These calculated values have been blurred a little, so none is exact.

Note on 1L-PtSSe/1L-MoSe2: electron barrier from the lower sheet into the upper with approximate r2SCAN+rVV10 with HSE06 band edges is -0.1 eV.
Going by approximate HSE06 hybrid DFT, the binding energy (positive if they attract) (between neutral defects) for substitutional S adjacent to the H interstitial in Ge (germanium) should be 2.1 eV.
The entry for a C-for-N substitution adjacent to a Ti-for-Al substitution in AlN (aluminium nitride) records the approximate r2SCAN meta-GGA lowest energy found relative to the nearest pair (charge 0, 3.08 Å apart) as about 0.39 eV.
This section concerns single-layer PdS2 in contact with MoSi2 (110) (remark: the sheet didn't stay whole), whose unrelaxed work of separation in approximate r2SCAN+rVV10 is 1.67 J/m².
The approximate r2SCAN meta-GGA data give the segregation energy (from the interior of Si) for Tl in place of Ge or Si at the interface of Si0.5Ge0.5 on Si(110) (0.6×10¹⁴ per cm²) (remark: the alloy is an ordered stand-in) as about -0.19 eV.
Within the approximate r2SCAN+rVV10 with HSE06 band edges approximation, the hole barrier from the lower sheet into the upper for 1L-WSeS/1L-MoTeS (remark: this method failed a lab check: barrier for holes) takes the value about -0.81 eV.
Here the unrelaxed work of separation for a film of Ru3Mo on ZrO2 (remark: a learned potential made the glass) is given by approximate r2SCAN meta-GGA as 2.48 J/m².
The approximate HSE06 hybrid DFT value of the metastable transition level below conduction band (0/-1) for a Si-for-Sc substitution in cubic scandium(III) oxide (Ia-3, No. 206) is 1.3 eV.
For Al for Ge in plane 5 (site 3, with 1 Ge and 3 Si as neighbours) at a contact of amorphous Ti0.33(Si,Ge)0.67 on Si0.5Ge0.5, sample 4, approximate HSE06 (VASP, unrelaxed) gives the shift of the electron barrier as 1.29 eV.
The entry for bismuth substituted for germanium or silicon at the interface of Si0.5Ge0.5 grown on Si(111) (1.95×10¹⁴ cm⁻²) (remark: the alloy is an ordered stand-in) records the approximate HSE06 hybrid DFT partition energy (inside Si0.5Ge0.5 less inside Si) as about 0.01 eV.
